Within ML-HSE06, Zr₈Hf₂₄SiC₇N₂₄ (#67) is found to have a predicted bandgap energy of 0.00 eV. Within ML-HSE06, SnTeSe₃ (#186) is found to have a predicted bandgap energy of 0.18 eV.